These calculated values have been blurred a little, so none is exact.

Approximate r2SCAN meta-GGA predicts the free energy of segregation to grain boundaries for F in Pd at 700 K to be -0.85 eV.
For reference, the approximate HSE06 hybrid DFT binding energy (positive if they attract) (Fermi level at the conduction band's bottom) for H_i-F_S in 2H-MoS2 (P63/mmc) is 1.05 eV.
At the approximate r2SCAN+rVV10 with HSE06 band edges level, the electron barrier for a Nb3Te(100) (Pm-3n)/Sb2Se3(100) (Pnma) stack (remark: this method failed a lab check: a barrier's change between two metals on one substrate) is about 0.3 eV.
This section concerns migration of the F interstitial in rutile GeO2 (P42/mnm, charge state +1), whose migration barrier (along [1 -1 0]) in approximate HSE06 hybrid DFT is about 1.76 eV.
Property: shift of the electron barrier; system: silicon contacted by amorphous Ti0.33Si0.67 (sample 3) with B in place of Si at site 2 of plane 3 (4 neighboring Si atoms); approximate HSE06 with spin–orbit coupling value: 0.83 eV.
Method: approximate r2SCAN meta-GGA; property: conduction band offset (In0.5Ga0.5P less GaAs); structure: the In0.5Ga0.5P/GaAs(001) interface; value: about 0.4 eV.
Method: approximate HSE06 hybrid DFT; property: metastable transition level below conduction band (+2/+1); structure: Te_P-Si_Ga in gallium phosphide (GaP); value: about 1.48 eV.
The approximate HSE06 hybrid DFT prediction for the binding energy (positive if they attract) (Fermi level at the conduction band's bottom) of O_i-Al_Si in Si is about 0.50 eV.
As for migration of the F interstitial in zinc blende BN (F-43m, charge state -1) (remark: r2SCAN's barrier changed by -0.42 eV from the smaller supercell to the larger, so it may not be converged in the cell's size), the migration barrier (in all three dimensions) with approximate HSE06 hybrid DFT comes out at about 0.63 eV.
In approximate r2SCAN meta-GGA, the segregation energy (from the interior of AlAs) associated with Te substituting for As at the AlAs/GaAs(001) heterointerface (1.56×10¹⁴ per cm²) is 0.0 eV.
When Sr0.5Pb0.5TiO3/YLuO3 on KTaO3(001) (remark: this method failed a lab check: barrier for electrons) is treated with approximate dielectric-dependent hybrid with spin–orbit coupling, the electron barrier from the first layer into the second is about 3.07 eV.
When a P_Si center in sinoite (Si2N2O) (remark: some electrons of P_Si(-3) may be the host's own) is treated with approximate HSE06 hybrid DFT, the metastable transition level above valence band (-2/-3) is about 6.00 eV.
In the case of F on O's site next to interstitial F in monoclinic ZrO2 (P21/c) (remark: F_O–F_i can rearrange into a lower defect; F_i can rearrange into a lower defect), the binding energy (positive if they attract) (F_O(+1) + F_i(-1) → F_O–F_i(0)) from approximate PBE0 is about 0.52 eV.
At the approximate HSE06 with spin–orbit coupling level, the hole barrier from the first layer into the second for InP/In0.6875Al0.3125As0.5625P0.4375 on InP(110) is -0.10 eV.
The predicted hole barrier from the lower sheet into the upper for the 2D heterostructure WTeS/PdS2 (remark: this method failed a lab check: barrier for holes), using approximate r2SCAN+rVV10 with HSE06 band edges, is 0.34 eV.
Approximate r2SCAN meta-GGA predicts the partition energy (inside Si0.75Ge0.25 less inside Si) for Li_i at the Si0.75Ge0.25/Si(001) heterointerface (1.69×10¹⁴ per cm²) (remark: the alloy is an ordered stand-in) to be about 0.05 eV.
Evaluating the binding energy (positive if they attract) (between neutral defects) for Sn on Hf's site next to Ti on Hf's site in monoclinic HfO2 (P21/c) with approximate HSE06 hybrid DFT gives -0.1 eV.
